Estimated by a model fitted to DFT

| compound | case | theory | remark | result |
|---|---|---|---|---|
| α-Al2O3 | Ge substituting for Al beside As at an Al site | ML-estimated HSE06 | - | binding energy (positive if they attract) (As_Al(0) + Ge_Al(+1) → As_Al–Ge_Al(+1)) 0.16 eV |
| wurtzite GaN | substitutional hafnium on the gallium sublattice beside boron replacing a gallium atom | estimated HSE06 | - | fixed-charge binding energy (q = +1) 0.16 eV |
| baddeleyite (ZrO2) | La on Zr's site next to interstitial N | ML-estimated HSE06 | - | binding energy of the pair in charge state 0 0.7 eV |
| 4H-SiC | Al on C's site next to Sc on C's site | ML-estimated HSE06 | - | pair binding energy at total charge -1 0.61 eV |
| monoclinic HfO2 | nearest-neighbour configuration of Be occupying one Hf site and La occupying one Hf site | ML-HSE06 | shallow levels aren't counted | +2/+1 level, VBM-referenced 0.16 eV |